Estimates from a network trained on simulations for real and hypothetical materials (not calculations)

* MnNiZn [Cmcm, no. 63]: ML-r2SCAN meta-GGA plasma frequency 5.11 eV
* ScPtZn11 [C2/m, no. 12]: ML-r2SCAN meta-GGA plasma frequency 5.18 eV
* HfZr5In6 [Immm, no. 71]: ML-r2SCAN meta-GGA plasma frequency 4.38 eV
* Hf4AuC2As [P-6m2]: ML-r2SCAN meta-GGA plasma frequency 3.48 eV